Surrogate-model predictions

Within ML-estimated HSE06, the nearest-neighbour pair of the Br_O substitutional defect and the P-on-Si substitution in zircon-type ZrSiO4 is found to have a binding energy (positive if they attract) (Br_O(-1) + P_Si(+1) → Br_O–P_Si(0)) of 1.47 eV.
Within ML-predicted HSE06, a nearest-neighbor pair of I substituting for O and Ba on the Hf site in monoclinic HfO2 is found to have a binding energy when E_F lies at mid-gap of 1.36 eV.
Within ML-HSE06, P occupying one Si site with an interstitial Be atom as its nearest neighbour in silicon is found to have a binding energy at E_F = the conduction band's bottom of 0.28 eV.
A complex of Nb on the Si site and the vanadium interstitial in beta-silicon nitride was studied in surrogate HSE06, where its binding energy (positive if they attract) (Nb_Si(-1) + vanadium_i(-1) → Nb_Si–vanadium_i(-2)) equals 1.63 eV.